AlN (10-10) (P63mc)/Sr2Sn (100) (Pnma) heterojunction by ML-r2SCAN+rVV10 with HSE06 band edges → valence offset (film less substrate) -3.23 eV
RbF (100) (Fm-3m)/CuGaS2 (101) (I-42d) heterojunction by ML-r2SCAN+rVV10 with HSE06 band edges → valence offset (film less substrate) -2.61 eV